ML estimates (not first-principles results):

Formula & Method & Remark & Formation energy [eV/atom] \\
\hline
amorphous Si93Sc7 oxide & ML-r2SCAN & a learned potential made the glass & -2.96 \\